Machine-learning estimates (not calculations)

Compound, Space group, Case, Functional, Remark, Result
Pd4S(100) on top of GeS2(001), -, -, ML-r2SCAN+rVV10 with HSE06 band edges, this method failed a lab check, electron barrier 1.47 eV
orthorhombic ZnTa4Ge, "Ibam, No. 72", "neutral Va_Zn center, Zn-rich regime", ML-r²SCAN, -, defect formation energy 2.19 eV
cubic SnCs8Sb4, "Fd-3m, No. 227", "Cs–Sn exchange defect, charge: 0", ML-r2SCAN+rVV10, -, energy to exchange two nearby atoms 2.05 eV
Ge/GaAs0.75Sb0.25 interface (substrate: InP(001)), -, -, ML-HSE06 + SOC, this method failed a lab check, hole barrier from the first layer into the second 0.37 eV
Ca2PdPt2, Immm, -, ML-r²SCAN, -, shear modulus 34.5 GPa
PtTe(0001) on top of Ge2Sb2Te5(0001), -, -, ML-r2SCAN+rVV10 with HSE06 band edges, this method failed a lab check, electron barrier 0.25 eV
orthorhombic Al4InSb5, "Imm2, No. 44", Mg_Al center, ML-r2SCAN+rVV10 with HSE06 band edges, further charges may be stable, transition level above valence band (0/-1) 0.02 eV
β-In0.25Ga1.75O3/β-Al1.25In0.25Ga0.5O3 interface (substrate: β-Ga2O3(010)), -, -, an ML model of a dielectric-dependent hybrid + SOC, this method failed a lab check, hole barrier from the first layer into the second 0.10 eV
hexagonal Sr3Rb3As2P, "P-62m, No. 189", -, ML-r2SCAN+rVV10, -, mean electron mass 0.225 m_e
amorphous Sb51Se20Zn17Ge12, -, -, ML-r2SCAN with HSE06's shift, a learned potential made the glass; this method failed a lab check, predicted Tauc gap 0.36 eV
trigonal Y3SN4, "P3m1, No. 156", -, ML-r²SCAN, -, predicted band gap 0.00 eV
Rb2NaErBr6, Fm-3m, "Rb on Na's site, in the growth that favours it most", ML-r2SCAN+rVV10 with HSE06 band edges, further charges may be stable, formation energy with Fermi level in mid gap 0.91 eV
AgI(100)/UN2(110) stack, -, -, ML-r2SCAN+rVV10, this method failed a lab check, work of separation 0.72 J/m²
triclinic Bi2Sr2O5, "P-1, No. 2", -, ML-r²SCAN, without LO-TO splitting, top optical phonon 627 cm-1
Zr3Au–BeTe(110) interface, -, -, ML-r2SCAN with HSE06 band edges, this method failed a lab check, electron barrier 1.37 eV
tetragonal CaNbNaCs2F5, "I4mm, No. 107", -, ML-r²SCAN, -, mean electron mass 1.43 m_e